## SnO2 (P42/mnm), Al on Sn's site
ML-r2SCAN results
remark: further charges may be stable
(+/0) level relative to the valence band maximum: 0.5 eV

## RbN3 (P4/mmm, no. 123), Ge substituting for N
ML-r2SCAN with HSE06 band edges results
remark: further charges may be stable
(+/0) level relative to the valence band maximum: 1.8 eV

## Bi5O7(PO3) (P2_1/c, no. 14), Zr substituting for Bi
ML-HSE06 results
remark: further charges may be stable
(+/0) level relative to the valence band maximum: 3.6 eV

## BiVO4 (I4_1/amd, no. 141), vanadium antisite on the Bi site
ML-DD-RSH-CAM results
remark: further charges may be stable
(+/0) level relative to the valence band maximum: 1.7 eV

## ordered Ge0.3125Si0.6875 (Cm, no. 8), Sb substituting for Ge
ML-HSE06 results
remark: further charges may be stable
(+/0) level relative to the valence band maximum: 1.0 eV

## MgAu2S2 (P-1, no. 2), I substituting for S
ML-HSE06 results
remark: further charges may be stable
(+/0) level relative to the valence band maximum: 1.6 eV

## Ba2ZnP2 (Ibam), As on P's site
ML-HSE06 results
remark: further charges may be stable
(+/0) level relative to the valence band maximum: 0.0 eV

## Mg2TaN3 (P2_1/c, no. 14), native N interstitial
ML-HSE06 results
remark: further charges may be stable
(+/0) level relative to the valence band maximum: 0.8 eV

## RaGd2O4 (C2/m, no. 12), Cu substituting for Ra
ML-HSE06 results
remark: further charges may be stable
(+/0) level relative to the valence band maximum: 0.7 eV

## SiC (P6_3mc, no. 186), O substituting for C
ML-r2SCAN results
remark: further charges may be stable
(+/0) level relative to the valence band maximum: 2.4 eV

## AgZn2GaSe4 (I-42m, no. 121), Al substituting for Zn
ML-r2SCAN with HSE06 band edges results
remark: further charges may be stable
(+/0) level relative to the valence band maximum: 1.8 eV

## TlLuTe2 (R-3m, no. 166), Pb substituting for Tl
ML-HSE06 results
remark: further charges may be stable
(+/0) level relative to the valence band maximum: 0.8 eV

## Rb2SiAs2 (Ibam, no. 72), Sr substituting for Rb
ML-r2SCAN+rVV10 with HSE06 band edges results
remark: further charges may be stable
(+/0) level relative to the valence band maximum: 1.5 eV

## BaBi2O4 (C2/m), F on O's site
ML-r2SCAN+rVV10 with HSE06 band edges results
remark: further charges may be stable
(+/0) level relative to the valence band maximum: 3.4 eV

## Bi2ZnO4 (P4/ncc, no. 130), native O interstitial
ML-HSE06 results
remark: further charges may be stable
(+/0) level relative to the valence band maximum: 0.7 eV

## ordered Y2Se0.5S2.5 (C2/m, no. 12), S antisite on the Y site
ML-DD-RSH-CAM results
remark: further charges may be stable
(+/0) level relative to the valence band maximum: 1.1 eV